Y2Ta10Nb3Co27Si18 in R-3m by ML-r²SCAN -> hydrostatic bulk modulus 223 GPa